compound; symmetry; case; method; ionization potential [eV]
Sn2ZrO6(001) surface; P-1; from the bulk band edges; ML-hybrid DFT (HSE06); 8.5
CoZnAc2O6(11-20) surface; R-3; from the bulk band edges; ML-hybrid DFT (HSE06); 6.9
Al6Sc2Si3O18(111) surface; Aem2; from the bulk band edges; ML-hybrid DFT (HSE06); 8.5
InGaAsP; R3m; (01-15) surface, from the bulk band edges; ML-DFT (r2SCAN); 4.9
CaF2(001) surface; Pnma; from the bulk band edges; ML-hybrid DFT (HSE06); 8.9
IrRaK2O4(110) surface; I-4m2; from the bulk band edges; ML-hybrid DFT (HSE06); 4.2
SeS(133) surface; Fddd; from the bulk band edges; ML-r²SCAN+rVV10; 5.3
Bi2OSe2(100) surface; C2/m; from the bulk band edges; ML-r²SCAN+rVV10; 5.3
InZnAsTe(010) surface; Pca21; from the bulk band edges; ML-DFT (r2SCAN); 5.1
Y2Se2S(010) surface; Immm; from the bulk band edges; ML-r²SCAN+rVV10; 5.5
C7H6BrCl(100) surface; Pna21; from the bulk band edges; ML-r²SCAN+rVV10; 5.7
Y3Si5ON9(100) surface; Pbcm; from the bulk band edges; ML-DFT (r2SCAN); 5.3